ML-r2SCAN+rVV10 predicts that monolayer Sb2Te3 on Td-MoTe2 has a unrelaxed work of separation of 0.27 J/m².